Estimates, from a fitted model

For each compound: ML-estimated linear thermal expansivity [10⁻⁶/K]; ML-estimated thermal conductivity [W/(m K)]
Eu<sub>3</sub>V<sub>5</sub>O<sub>17</sub> | 7.3, 3.4
Be<sub>4</sub>MoS<sub>7</sub> | 11.6, 4.9
W3Pb | 6.8, 22
Au0.8Nb0.2 [Fm-3m] | 13.4, 32
In<sub>2</sub>Fe<sub>3</sub>Si<sub>2</sub>C<sub>2</sub> | 10.5, 6.9
IrP | 8.6, 18
K<sub>3</sub>O<sub>4</sub> | 34.4, 1.5
Ni6Pd5S16 | 10.7, 5.8
Ir0.75Pd0.25 | 7.6, 120
Ta<sub>1.9</sub>Zr<sub>0.1</sub>C<sub>0.985</sub> | 6.0, 31
Zr(CrO<sub>4</sub>)<sub>2</sub> | 7.4, 3.9
EuB<sub>2</sub> | 9.3, 16
TmYSi | 10.3, 6.0
Ga<sub>2</sub>Si<sub>2</sub>PdO<sub>8</sub> [C2/c, no. 15] | 5.7, 4.5
IBr<sub>3</sub> | 43.5, 0.76
LiYAs4W2O14 | 14.5, 1.8